Estimates for ideal, clean interfaces

| formula | method | remark | result |
|---|---|---|---|
| Ti (0001) (P6$_3$/mmc)/Ti$_4$O$_5$ (100) (I4/m) interface | ML-estimated r2SCAN+rVV10 | - | work of interfacial separation 3.61 J m⁻² |
| PtGe (001) (Pnma)/MgSe (100) (Fm-3m) interface | ML-estimated r2SCAN+rVV10 | this method failed a lab check: work of separation | work of interfacial separation 0.64 J m⁻² |
| Cu (100) (Fm-3m)/MgCl$_2$ (0001) (P-3m1) interface | ML-estimated r2SCAN+rVV10 | this method failed a lab check: work of separation | work of interfacial separation 0.27 J m⁻² |
| Cu$_2$ZnSnS$_4$ (001) (I-4)/BaO (100) (Fm-3m) interface | ML-estimated r2SCAN+rVV10 | - | work of interfacial separation 1.19 J m⁻² |
| GaN (110) (F-43m)/BaHI (001) (P4/nmm) interface | ML-estimated r2SCAN+rVV10 | - | work of interfacial separation 0.56 J m⁻² |
| V$_3$B$_2$ (201) (P4/mbm)/WC (11-20) (P-6m2) interface | ML-estimated r2SCAN+rVV10 | - | work of interfacial separation 4.98 J m⁻² |
| Pt$_2$Si (112) (I4/mmm)/LiRhO$_2$ (10-14) (R-3m) interface | ML-estimated r2SCAN+rVV10 | this method failed a lab check: work of separation | work of interfacial separation 1.99 J m⁻² |
| TiC (100) (Fm-3m)/VTc (111) (Pm-3m) interface | ML-estimated r2SCAN+rVV10 | - | work of interfacial separation 3.27 J m⁻² |
| P63/mmc Ta2GaC(0001) on P6/mmm ZrB2(10-11) | ML-estimated r2SCAN+rVV10 | - | work of interfacial separation 4.51 J m⁻² |
| Al (111) deposited on SrSnO$_3$ (001) (orthorhombic perovskite structure) | ML-estimated r2SCAN+rVV10 | this method failed a lab check: a work of adhesion's change between two substrates | work of separation (WoS) 2.23 J m⁻² |
| Sr(001) on MoO2(100) (tugarinovite structure) | ML-estimated r2SCAN+rVV10 | this method has passed no lab check, and failed one on pairs that react | work of separation (WoS) 1.96 J m⁻² |
| ZrRu (110) (Pm-3m)/NdHg (110) (Pm-3m) interface | ML-estimated r2SCAN+rVV10 | - | work of interfacial separation 2.7 J m⁻² |
| Cmcm CaAg(111) on I-42d AgGaTe2(103) | ML-estimated r2SCAN+rVV10 | this method failed a lab check: work of separation | work of interfacial separation 1.4 J m⁻² |
| Zn (10-10) (P6$_3$/mmc)/Nb$_3$Au (100) (Pm-3n) interface | ML-estimated r2SCAN+rVV10 | - | work of interfacial separation 3.2 J m⁻² |
| LaMg (100) (Pm-3m)/Ti$_2$InN (0001) (P6$_3$/mmc) interface | ML-estimated r2SCAN+rVV10 | - | work of interfacial separation 2.38 J m⁻² |
| P-421c Pd4Se(001) on Fm-3m CoSi2(110) | ML-estimated r2SCAN+rVV10 | - | work of interfacial separation 3.85 J m⁻² |